Surrogate-model predictions

At the ML-predicted r2SCAN+rVV10 level, the Ni$_2$B(112)/Mg(0001) interface (remark: this method has passed no lab check, and failed one on pairs that react) shows a reversible work per unit area to separate the interface into two free surfaces of 2.99 J m⁻².
According to ML-predicted r2SCAN+rVV10, a hexagonal SrPd$_5$(0001)/cubic CoSi(111) junction has a work per unit area to separate the interface into two free surfaces of 3.92 J m⁻².
According to ML-predicted r2SCAN+rVV10, the MgTiO$_3$(0001)/AgMg(110) interface (remark: this method failed a lab check: a work of adhesion's change between two substrates) has a reversible work per unit area to separate the interface into two free surfaces of 1.14 J m⁻².
According to ML-predicted r2SCAN+rVV10, a hexagonal TaB$_2$(10$\bar{1}$1)/hexagonal HfB$_2$(0001) junction has a work per unit area to separate the interface into two free surfaces of 5.01 J m⁻².
According to ML-predicted r2SCAN+rVV10, P-3m1 Sc2C(0001) on Pnma Ni3B(010) has a work per unit area to separate the interface into two free surfaces of 3.99 J m⁻².
At the ML-predicted r2SCAN+rVV10 level, Pm-3n W(100) on Fm-3m Pd(111) shows a work per unit area to separate the interface into two free surfaces of 5.36 J m⁻².
At the ML-predicted r2SCAN+rVV10 level, a rhombohedral RbDyO$_2$(10$\bar{1}$4)/zinc-blende ZnTe(110) junction shows a work per unit area to separate the interface into two free surfaces of 0.49 J m⁻².
According to ML-predicted r2SCAN+rVV10, C2/m CuAl(001) on Pm-3m NbIr3(100) has a work per unit area to separate the interface into two free surfaces of 5.82 J m⁻².